ML estimates (not first-principles results):

monoclinic La₄Cu₃Ge₁₀Pt₃ (Pm, no. 6) by ML-DFT-r2SCAN → B/G 2.13
tetragonal CrZn₄Pd (P4/mmm, no. 123) by ML-DFT-r2SCAN → B/G 2.55
orthorhombic Sc₃Si₂Ni₄Se₂ (Immm, no. 71) by ML-DFT-r2SCAN → B/G 1.69
CeMg2NbN4 (Pmn21) by ML-DFT-r2SCAN → B/G 2.86
BaMo(BO3)2 (P-1) by ML-r2SCAN+U → B/G 2.89
orthorhombic YCrRh₂Sb₂ (Pmn2₁, no. 31) by ML-DFT-r2SCAN → B/G 2.39
trigonal Ca₂Bi₂S₅ (P-3m1, no. 164) by ML-r2SCAN+rVV10 → B/G 1.63
tetragonal Y₂GeWO₈ (I-4, no. 82) by ML-DFT-r2SCAN → B/G 4.29
tetragonal Sr₂PdAu₃Si₄ (P-4m2, no. 115) by ML-DFT-r2SCAN → B/G 2.54
rhombohedral Ca₃MnTa₃C₈ (R-3m, no. 166) by ML-DFT-r2SCAN → B/G 1.45
PbGaTi(PO4)3 (R3c) by ML-r2SCAN+U → B/G 2.32
rhombohedral Sc₂MgPd₄Ga (R-3m, no. 166) by ML-DFT-r2SCAN → B/G 3.66
triclinic Ta₁₅B₆Sb₅S₄ (P-1, no. 2) by ML-DFT-r2SCAN → B/G 1.62
orthorhombic Ru₅Co₄Ir (Amm2, no. 38) by ML-DFT-r2SCAN → B/G 1.85
triclinic C₁₄H₁₈Br₂N₂Rh (P-1, no. 2) by ML-r2SCAN+rVV10 → B/G 2.28
BaNi5Ge2 (Immm) by ML-DFT-r2SCAN → B/G 2.07
tetragonal Ca₂TiSi₂O₈ (P4bm, no. 100) by ML-DFT-r2SCAN → B/G 2.22
tetragonal Y₄In₂C (I4₁/amd, no. 141) by ML-DFT-r2SCAN → B/G 1.51
MnInAlS4 (R3m) by ML-r2SCAN+rVV10 → B/G 2.40
trigonal Ni₂PdSb₆ (P-31m, no. 162) by ML-DFT-r2SCAN → B/G 1.80
AsHf6Se5 (C2/m) by ML-DFT-r2SCAN → B/G 2.02
tetragonal PtAlTaO₆ (P4₂nm, no. 102) by ML-DFT-r2SCAN → B/G 2.22
orthorhombic CaPtCu₂Si (Imm2, no. 44) by ML-DFT-r2SCAN → B/G 3.17
triclinic C₁₀H₈CoN₂O₆Mo₂ (P-1, no. 2) by ML-r2SCAN+rVV10 → B/G 2.12